Estimates, from a fitted model

SiBi3SbTe7, ML-estimated lattice thermal conductivity: 0.78 W/mK (RT)